Estimated by a model fitted to DFT

Compound	Case	Method	Remark	Transition level above valence band (+3/+2) [eV]
α-Al2O3	Sn dopant on an Al site adjacent to an As dopant on an Al site (SnAl–AsAl)	ML-predicted hybrid DFT (HSE06)	shallow levels aren't counted	3.27